Learned estimates of DFT results for possibly hypothetical materials

[ML-DFT-r2SCAN] rhombohedral HgIn4As4S [R3m], interchange of one In atom and one Hg atom, charge: 0: ΔE for site exchange of a nearby atom pair = 0.05 eV
[ML-r2SCAN+rVV10 with HSE06 band edges] Fm-3m Li2Te(110) on Cmc21 Rb2S3(110): valence band offset ΔE_v (positive if lower in Rb2S3) = 0.00 eV
[ML-r2SCAN+rVV10] C11H10N2O2 [Cc]: m_h = 8.5 mₑ
[ML-DFT-r2SCAN] monoclinic K8PoGeO8 [P2_1]: m_h = 24.2 mₑ
[ML-DFT-PBEsol] BaMgRh2H6 [Fm-3m]: electron-phonon resistivity at 300 K = 9.9 uOhm cm
[ML-DFT-r2SCAN] LaRu2 on BAs(001): interface energy E_int = -0.94 J/m²
[ML-DFT-HSE06] monoclinic Sn3GeW2Se4S4 [Pm]: predicted band-gap energy = 0.96 eV
[ML-r2SCAN+U] monoclinic SrCoVO5 [C2/c]: m_h = 3.12 mₑ